Estimates, from a fitted model

# ML-estimated direct gap [eV]; ML-estimated coefficient of thermal conductivity [W/(cm K)]; ML-estimated bulk modulus [GPa]; ML-estimated atomic volume [Å³]
Tl2NaBi(IBr2)2 (Fm-3m, #225) = 2.5 0.00227 17.6 36
AlSe = 3.0 0.143 30.1 24
Al0.41In0.59P (F-43m, #216) = 2.5 0.153 78 23
SrTmAgSe3 = 2.4 0.0103 52 25
MgSe4Sn2 = 1.4 0.0107 36.2 26
CsPd2I5 (Pnma, #62) = 1.2 0.0067 12.8 38
SrHoAg5Te5 = 1.2 0.00341 44.3 27
La1.2Y0.8Te3 = 0.71 0.0094 52 32
Ga1.71Fe0.29O3 = 3.8 0.071 203 10.5
BiIS0.87Te0.13 = 1.5 0.0063 22.8 31
Sn0.97In0.03S (Pnma, #62) = 1.3 0.0127 34.4 25
CsGeAs (P63mc, #186) = 0.9 0.0123 28.7 32
PbSe3 = 0.9 0.0088 27.8 27
SrZrO2 = 1.1 0.0467 141 14.2
Zr0.9Sc0.1O1.9091 = 5.2 0.0344 185 11.5
AsF3 = 7.1 0.0129 9.1 16.5